# Values estimated by a neural network

At the ML-r2SCAN+rVV10 with HSE06 band edges level, Fm-3m Pd(100) on C2/m ZnV2O6(10-1) (remark: this method failed a lab check) shows an electron barrier of 0.75 eV.
According to ML-r2SCAN+rVV10 with HSE06 band edges, a ZrN(100) contact on Ag3AsS4(110) (remark: this method failed a lab check) has an electron barrier of 0.44 eV.
According to ML-r2SCAN+rVV10 with HSE06 band edges, a Tc(10-10) contact on As2Se3(010) (remark: this method failed a lab check) has an electron barrier of 1.27 eV.
According to ML-r2SCAN+rVV10 with HSE06 band edges, a Cr(111) contact on BeSiN2(100) (remark: this method failed a lab check) has an electron barrier of 3.22 eV.